compound; symmetry; case; functional; remark; result
amorphous Al62La22Mo16 oxide; -; -; ML-r2SCAN+rVV10; a learned potential made the glass; formation energy -3.18 eV/atom
Pt2Sc2S3O13; P21/m; -; ML-r2SCAN meta-GGA; -; bulk modulus 54 GPa
TaIr3/Ga2AsP(001) metal-semiconductor junction; -; -; ML-r2SCAN meta-GGA; -; interface energy 1.16 J/m²
film of tetragonal Ga2AsP(112) [zincblende (110)] on tetragonal SnO2(110), lattice match 4; -; -; ML-r2SCAN+rVV10 with HSE06 band edges; -; valence offset (film less substrate) 2.77 eV
GeSn (6.25% Sn)/SiGe (18.75% Ge) interface, pseudomorphic on Ge(001); -; -; ML-HSE06 + SOC; this method failed a lab check; hole barrier from the first layer into the second 0.57 eV
non-crystalline Fe16As13Sb9Se62 (at.%); -; -; ML-r2SCAN+rVV10; a learned potential made the glass; density 4.75 g/cm³
BeHgTeS; Pc; -; ML-r2SCAN meta-GGA; -; static permittivity 14.6
non-crystalline (SiO2)0.675(La2O3)0.205(SrO)0.12; -; -; an ML model of a learned potential; -; density 4.06 g/cm³
Al0.125Ga0.875As0.8125P0.1875/GaAs0.25P0.75 on GaAs(001); -; -; ML-HSE06 + SOC; this method failed a lab check; hole barrier from the first layer into the second 0.07 eV
P21/m TaSe3(001) on P-31m CaSb2O6(10-12); -; -; ML-r2SCAN+rVV10; this method failed a lab check; work of separation 0.39 J/m²
Ca2Sr2GeS2; Fdd2; (011) facet; ML-r2SCAN+rVV10; -; surface energy 0.78 J/m²
PtZnTeO6; P312; -; ML-HSE06 hybrid DFT; -; predicted band gap 3.33 eV